Machine-learning estimates, not calculations

According to ML-estimated HSE06, a complex of a Cu interstitial and a Na interstitial in monoclinic HfO2 has a binding energy of the complex formed via Cu_i(+1) + Na_i(+1) → Cu_i–Na_i(+2) of -0.01 eV.